Within ML-r2SCAN+rVV10, Ga₄Se₃ in R3̄m, rhombohedral is found to have a states at the Fermi level of 0.181 per eV per atom.
Y₇Sc₁₄AgPd₁₄ in Pmmn, orthorhombic was studied in ML-r2SCAN meta-GGA, where its states at the Fermi level equals 0.75 per eV per atom.
Within ML-r2SCAN meta-GGA, ZrIr5Pd6 in Cmmm is found to have a states at the Fermi level of 1.01 per eV per atom.
Within ML-r2SCAN meta-GGA, Sr₂AgRhSi₂ in Pnnm, orthorhombic is found to have a states at the Fermi level of 0.458 per eV per atom.
HfTa₄W in C2/m, monoclinic was studied in ML-r2SCAN meta-GGA, where its states at the Fermi level equals 1.19 per eV per atom.
Within ML-r2SCAN meta-GGA, Au₃In₂Sb in Cmcm, orthorhombic is found to have a states at the Fermi level of 0.347 per eV per atom.
Within ML-r2SCAN meta-GGA, CaLa₇Ir₇Pd₈Ru in Cm, monoclinic is found to have a states at the Fermi level of 0.489 per eV per atom.
Within ML-r2SCAN meta-GGA, Mg₄Pd₅Al in P4/mmm, tetragonal is found to have a states at the Fermi level of 0.350 per eV per atom.
SnAg2VSeS3 in P1 was studied in ML-r2SCAN meta-GGA, where its states at the Fermi level equals 0.160 per eV per atom.
Within ML-r2SCAN meta-GGA, Mg₈RhNi₂ in C2/m, monoclinic is found to have a states at the Fermi level of 0.411 per eV per atom.
Within ML-r2SCAN meta-GGA, La3In4Al in Cm is found to have a states at the Fermi level of 0.544 per eV per atom.
Within ML-r2SCAN meta-GGA, WPt₃ in C2/m, monoclinic is found to have a states at the Fermi level of 0.653 per eV per atom.